Machine-learning estimates (not simulated directly)

ML-DFT (r2SCAN) run on 22.5La2O3·22.5Al2O3·29SiO2·26.1MgO glass (remark: a learned potential made the glass) finished: energy of formation per atom = -3.3 eV atom⁻¹